Estimates from a network trained on simulations for possibly hypothetical materials

ML-r2SCAN, quasi-harmonic to first order run on Ta6Co6Be (Cm) finished: r²SCAN orientation-averaged coefficient of linear thermal expansion at 300 K = 7.2 ×10⁻⁶ K⁻¹
ML-r2SCAN, quasi-harmonic to first order run on Li₃Ga₂Tl₄ (P3̄m1, trigonal) finished: r²SCAN orientation-averaged coefficient of linear thermal expansion at 300 K = 32.9 ×10⁻⁶ K⁻¹
ML-r2SCAN run on CaSc₃Ti₁₄N₁₃ (Pmma, orthorhombic) finished: average linear thermal expansion coefficient at 300 K = 6.9 ×10⁻⁶ K⁻¹
ML-r2SCAN, quasi-harmonic to first order run on Cu₆Ga₂C (P4/mmm, tetragonal) finished: r²SCAN orientation-averaged coefficient of linear thermal expansion at 300 K = 15.8 ×10⁻⁶ K⁻¹